Estimates, from a fitted model

Columns: ML-estimated energy of formation [eV/atom]; ML-estimated Debye temperature Θ_D [kelvin]; ML-estimated thermal conductivity [W/(cm K)]; ML-estimated bulk modulus [GPa]; ML-estimated hardness [gigapascals]
Zn2S6: -0.45 272 0.0225 29.8 2.26
Ru₀.₉₅Rh₀.₀₅S₁.₉: -0.69 537 0.164 190 17.8
AgSb₂: 0.01 178 0.166 60 2.05
RbSmGe₃Se₅: -0.9 186 0.0065 27.7 1.81
Sc₂IrIn: -0.8 278 0.282 115 3.94
La₄N₆O: -1.7 361 0.0296 125 8.4
AuBr4Na: -0.74 112 0.0054 13.5 0.55
Ca₂Gd₂O₇: -3.0 405 0.0252 113 5.2
OsBr4 (Cmmm): -0.31 121 0.0150 13.2 1.15
Ni2GeH2O5: -1.4 520 0.0478 101 5.4
K₄Mn₂SeCl₁₆: -1.4 167 0.0075 13.2 0.78
Sr2Mg(BSe3)2 (C2/m): -1.2 212 0.0120 34.2 2.47
Sc₂Cr₃SiO₁₄: -2.4 403 0.0304 46.0 5.7
TlI₃: -0.34 92.1 0.00444 10.3 0.411
Si2TeO2: -1.6 240 0.061 20.4 4.69
Ga2FeSb11: -0.07 231 0.0126 55 2.45